{"formula": "BaYAgF6", "sg": "P-31c, #163", "xc": "ML-r2SCAN meta-GGA", "formation energy [eV per atom]": -3.52}